Output of a DFT surrogate (not first-principles results):

Task: estimate the ML-r2SCAN result for CuGeTeO6 in C2/c, monoclinic.
Answer: bulk modulus 119 GPa